Ho10Cd3Hg2Ge10(110) (P2/c, no. 13) by ML-r2SCAN → work function 3.9 eV